Values estimated by a neural network for known or invented materials (not calculations)

KYZr₂Te₆ (space group #162) / ML-r2SCAN / G-modulus: 11.9 GPa
PdPtTe (space group #12) / ML-r2SCAN / G-modulus: 27.8 GPa
Ir2SiO6 (space group Pmmm) / ML-r2SCAN / G-modulus: 135 GPa
MnScAlO₄ (space group #62) / ML-r²SCAN+U / G-modulus: 73 GPa
InGe₃N₃ (space group #11) / ML-r2SCAN / G-modulus: 52 GPa
C₇H₆O₄S (space group #14) / ML-r²SCAN+rVV10 / G-modulus: 6.3 GPa
VSe₅ (space group #63) / ML-r2SCAN / G-modulus: 12.4 GPa
Ti₆CaAs₂ (space group #189) / ML-r2SCAN / G-modulus: 60 GPa